1. PaLa2Cs2S6 [C2/m]: ML-r2SCAN+rVV10 conduction-band effective mass 1.8 mₑ
2. Ca5VP4 [C2/m]: ML-PBEsol shear modulus G 22 GPa
3. Li5NbO4 [Pmmn], (111) surface: ML-r2SCAN adsorption energy E_ads of H at the r2SCAN level -0.5 eV
4. a-ZrO2 covered by crystalline Ag3TiC4, with 2 interfacial O atoms per nm²: ML-r2SCAN (remark: a learned potential made the glass; this method failed a lab check) Φ_m,eff 3.9 eV
5. InLi2RbCl6 [R3]: ML-r2SCAN+rVV10 conduction-band effective mass 1.0 mₑ
6. Mg3Sb2 (011) [P2/m]: ML-r2SCAN IP 4.2 eV
7. CrCeBa3S6 [R-3c], substitutional F on the S site: ML-HSE06 (remark: further charges may be stable) (0/−) defect level above the top of the valence band 2.0 eV
8. Fe(110) bonded to rhombohedral perovskite-structured LaAlO3(10−10): ML-r2SCAN+rVV10 with HSE06 band edges n-type Schottky barrier 1.7 eV